Surrogate-model predictions

| Crystal | Symmetry | System | Method | Result |
|---|---|---|---|---|
| ordered Hf₀.₅Zr₀.₅O₂ | Pc | yttrium dopant on a zirconium site adjacent to a lutetium dopant on a zirconium site, long-range-ordered alloy | surrogate HSE06 hybrid DFT | binding energy (energy released on pairing) for neutral defects 0.74 eV |
| HfO2 | Pca21 | As on Hf's site next to interstitial Mn | ML-HSE06 hybrid DFT | binding energy (energy released on pairing) for As_Hf• + Mnᵢ•• → (As_Hf-Mnᵢ)••• 0.42 eV |
| sapphire (aluminum oxide) | - | vacant oxygen site adjacent to an iron dopant on an aluminum site | estimated HSE06 hybrid DFT | binding energy (energy released on pairing) for Fe_Al• + Va_O•• → (Fe_Al-Va_O)••• -0.53 eV |
| aluminum nitride (AlN) | - | silicon dopant on an aluminum site adjacent to a manganese dopant on an aluminum site | ML-HSE06 hybrid DFT | binding energy (energy released on pairing) for Mn_Al• + Si_Al• → (Mn_Al-Si_Al)•• -0.41 eV |
| 4H-silicon carbide | - | gallium dopant on a carbon site adjacent to antisite carbon on the silicon sublattice | surrogate HSE06 hybrid DFT | binding energy (energy released on pairing) for C_Si× + Ga_C′ → (C_Si-Ga_C)′ 1.45 eV |
| silicon (Si) | - | interstitial vanadium adjacent to bismuth on a lattice site | surrogate HSE06 hybrid DFT | binding energy (energy released on pairing) for neutral defects 0.55 eV |
| wurtzite ZnO | P63mc | Br on O's site next to a vacancy of Zn | ML-predicted HSE06 hybrid DFT | binding energy (energy released on pairing) for neutral defects 3.76 eV |
| low quartz (silicon dioxide) | - | nitrogen dopant on an oxygen site adjacent to an aluminum dopant on a silicon site | surrogate HSE06 hybrid DFT | binding energy (energy released on pairing) for Al_Si′ + N_O× → (Al_Si-N_O)′ -0.15 eV |
| C | Fd-3m | As on C's site next to Te on C's site | ML-estimated HSE06 hybrid DFT | binding energy (energy released on pairing) for neutral defects 0.99 eV |
| gallium(III) nitride (GaN) | - | hafnium dopant on a gallium site adjacent to a carbon dopant on a nitrogen site | ML-predicted HSE06 hybrid DFT | binding energy (energy released on pairing) for E_F at the CBM 0.5 eV |
| monoclinic zirconium dioxide | - | interstitial carbon adjacent to a nitrogen dopant on an oxygen site | ML-predicted HSE06 hybrid DFT | binding energy (energy released on pairing) for N_O′ + Cᵢ•••• → (N_O-Cᵢ)••• 2.5 eV |
| gallium(III) arsenide (GaAs) | - | interstitial potassium adjacent to a niobium dopant on a gallium site | ML-predicted HSE06 hybrid DFT | binding energy (energy released on pairing) for Nb_Ga× + Kᵢ• → (Nb_Ga-Kᵢ)• 0.23 eV |
| β-silicon nitride | - | sulfur dopant on a nitrogen site adjacent to a silver dopant on a silicon site | estimated HSE06 hybrid DFT | binding energy (energy released on pairing) for Ag_Si′ + S_N• → (Ag_Si-S_N)× 2 eV |